ML estimates for real and hypothetical materials

formula; symmetry; method; reflectance (λ = 633 nm) [%]
monoclinic ordered ScPtIn0.5Al1.5; Cm; ML-r2SCAN; 55.5
cubic AgHf2Rh; Fm-3m; ML-r2SCAN; 55.6
tetragonal Ir5MgPd4; P4/mmm; ML-r2SCAN; 76.0
rhombohedral Ag2GaHfLa4; R-3m; ML-r2SCAN; 59.3
Sc2PrSi4; Immm; ML-r2SCAN; 50.9
tetragonal CuGa2PtSr; P4/nmm; ML-r2SCAN; 68.9
trigonal Co8CrHf2Ru; P312; ML-r2SCAN; 61.6
monoclinic Ce2Co3CuMnPd22; P2_1/m; ML-r2SCAN; 60.4
orthorhombic Au3Mn2Pd7; Fmmm; ML-r2SCAN; 60.0
orthorhombic In3Mg2Zr; Cmmm; ML-r2SCAN; 60.0
orthorhombic PtRh5Y2; Pbam; ML-r2SCAN; 70.7
rhombohedral LaS8Zr4; R-3m; ML-r2SCAN; 17.3
orthorhombic Cu6Sn5Y3; Immm; ML-r2SCAN; 52.5
As2Pd8Cu; C2/m; ML-r2SCAN; 58.9
Al5Zn7Ga5Co7; C2/m; ML-r2SCAN; 50.5
orthorhombic AlRu2Sc10Y3; Cmmm; ML-r2SCAN; 52.3
tetragonal CeNNbZr2; P4/mmm; ML-r2SCAN; 59.0
orthorhombic Cd2Rh; Cmcm; ML-r2SCAN; 54.0
orthorhombic CuRh3Sn2; Ibam; ML-r2SCAN; 55.5
orthorhombic Co4PtSr; Cmcm; ML-r2SCAN; 60.7
trigonal SSb2Y2; P-3m1; ML-r²SCAN+rVV10; 43.4
cubic CCaCdPd6; F-43m; ML-r2SCAN; 57.1
LaMgPb; P63mc; ML-r2SCAN; 51.2
KCoGa6; P4/mmm; ML-r2SCAN; 56.0